Machine-learning estimates for real and hypothetical materials.

ML-r²SCAN+rVV10 gives Ir (001) bonded to S-terminated 211 MAX-structured Ti₂SC (0001) (remark: this method failed a lab check) a work of separation of 2.76 J/m².
ML-r2SCAN gives Li2InGa3 in Cc a shear modulus of 36.2 GPa.
ML-r²SCAN+rVV10 with HSE06 band edges gives Zn (0001) bonded to La-terminated X1 oxyorthosilicate-structured La₂SiO₅ (010) an electron barrier of 2.29 eV.
ML-r²SCAN+U gives Mn₂Tl₅ZnMoF₁₄ in C2/c, #15 a mean electron mass of 0.57 m_e.
ML-r²SCAN+rVV10 with HSE06 band edges gives Pm-3m SrTiO3(100) on P-3m1 CaZn2As2(10-11) a valence offset (film less substrate) of -3.41 eV.
ML-HSE06 predicts that CsBiSe₂ in R3̄m, #166 has an estimated band gap of 1.67 eV.
an ML model of a dielectric-dependent hybrid + spin-orbit coupling predicts that the β-Ga₁.₅In₀.₅O₃–β-Ga₁.₂₅Al₀.₇₅O₃ heterointerface (substrate: β-Al₁.₂₅In₀.₅Ga₀.₂₅O₃(001)) (remark: this method failed a lab check) has an electron barrier from the first layer into the second of 0.92 eV.
ML-r2SCAN predicts that Au₁₄PtIn in Amm2, #38 has a plasma frequency of 6.47 eV.
ML-r2SCAN gives Ti₆MoIn₅ in C2/m, #12 an energy of formation of -0.22 eV/atom.
ML-r²SCAN+rVV10 gives AgTe₅ in P1̄, #2 a bulk modulus of 36.5 GPa.
ML-r2SCAN gives a MnO(001) slab in P4/nmm, #129 an ionization energy of 3.81 eV.
ML-HSE06 predicts that Al₂₄Ga₂₁Ge₃₅Te₂₀ glass (at.%) (remark: a learned potential made the glass) has an estimated gap without tail states of 1.83 eV.
ML-r²SCANh gives Ga₈SnSi₇O₂₈ in Cm, #8 an estimated band gap of 5.10 eV.
ML-r²SCAN+rVV10 with HSE06 band edges predicts that an iron substitutional on tungsten in WMoS₄ in P3̄m1, #164 (remark: further charges may be stable) has a transition level above valence band (0/-1) of 0.72 eV.
ML-r2SCAN gives YCu₈Zn₄ in I4/mmm, #139 a phonon-limited resistivity at 300 K of 12.6 μΩ cm.
ML-HSE06 + spin-orbit coupling gives the In₀.₂₅Al₀.₇₅As₀.₄₃₇₅P₀.₅₆₂₅–AlAs₀.₆₂₅P₀.₂₅Sb₀.₁₂₅ heterointerface (substrate: GaAs(001)) (remark: this method failed a lab check) a hole barrier from the first layer into the second of -0.30 eV.
ML-r²SCAN+rVV10 gives Pt (100) (Fm3̄m)/MoS₂ (0001) (R3m) (remark: this method failed a lab check) a work of separation of 1.47 J/m².
ML-r2SCAN gives HoTaC₂ in R3̄m, #166 (remark: 4f levels left out) an estimated band gap of 0.00 eV.
ML-r2SCAN predicts that LaSAu₂Ge₂ in P3m1, #156 has a shear modulus of 18.8 GPa.
an ML model of a learned potential predicts that Ge₁₇As₂₉Se₅₄ glass (at.%) has a density of 4.16 g/cm³.
ML-r2SCAN predicts that (GeO₂)₀.₇₉₁(Ga₂O₃)₀.₀₉₉(WO₃)₀.₁₁ glass (remark: a learned potential made the glass) has a static dielectric constant of 6.65.
ML-r²SCAN+rVV10 predicts that the interchange of one As atom and one Hf atom in Hf₂AsSe₂ in C2/m, #12 (charge: 0) has an energy to exchange two nearby atoms of 5.66 eV.
ML-HSE06 + spin-orbit coupling gives the In₀.₃₁₂₅Al₀.₃₁₂₅Ga₀.₃₇₅As₀.₃₁₂₅P₀.₆₈₇₅–Ge heterointerface (substrate: Ge(110)) (remark: this method failed a lab check) a hole barrier from the first layer into the second of -1.03 eV.
ML-r²SCAN with HSE06 band edges gives interstitial O in Ba4Ga2O7 in P21/c (remark: further charges may be stable) a transition level above valence band (+1/0) of 0.74 eV.